A machine-learned model estimated all of the following values to approximate the stated functional; they are not calculations or measurements. Some random noise has been added.

Turning to the first-neighbour pair formed by a single Ni interstitial and Se occupying one N site in wurtzite GaN, the ML-predicted HSE06 neutral-pair binding energy amounts to 0.68 eV.
Within the ML-predicted HSE06 approximation, the binding energy for a pair of adjacent defects in GaN (P63mc) comprising an interstitial Ni atom and the Li interstitial (remark: all defects neutral) takes the value 1.4 eV.
Property: neutral-pair binding energy (positive when the pair is more stable than its separate neutral parts); system: the nearest-neighbour configuration of an added Hf atom on top of the layer and a single Au adatom in monolayer MoS2; ML-predicted HSE06 value: about 2.35 eV.
We report the ML-predicted HSE06 neutral-state binding energy for one Na atom in an interstitial position with the H-on-S substitution as its nearest neighbour in WS2 (P63/mmc) as about 1.9 eV.
Based on ML-predicted HSE06, the pair dissociation energy (energy needed to split the neutral pair into isolated neutral defects) for SnO (P4/nmm) containing an extra Nb atom between lattice sites and a single Fe interstitial as nearest neighbours is estimated at about 0.05 eV.
What does ML-predicted HSE06 give for the binding energy (neutral pair relative to its separate neutral parts, positive if bound) of a single C interstitial and N occupying one O site side by side in rock-salt MgO? 2.7 eV.
In this work, the neutral-pair binding energy for an interstitial Ru atom immediately neighbouring a single Fe atom replacing Sn in SnO2 at the ML-predicted HSE06 level is 3.27 eV.
Q: What is the ML-predicted HSE06 pair dissociation energy (energy needed to split the neutral pair into isolated neutral defects) for the 1NN complex of interstitial Cu with a single Mo interstitial in CdTe? A: about 0.7 eV.
Next is substitutional Al on the In site and the V_In defect on neighbouring sites in InP (F-43m) (remark: all defects neutral), where ML-predicted HSE06 puts the pair binding energy at 0.27 eV.
The defect binding energy (pair and separate parts all uncharged, positive means bound) that ML-predicted HSE06 assigns to Sb occupying one P site and one Ag atom in place of a host In atom in adjacent positions in the zinc-blende InP lattice is 0.43 eV.
The short answer is that the ML-predicted HSE06 pairing energy (isolated neutral defects minus neutral pair, positive if bound) for a vacancy on the Ga sublattice in the first coordination shell of Be occupying one Zn site in crystalline InGaZnO4, with Ga and Zn ordered in rows is about 0.4 eV.
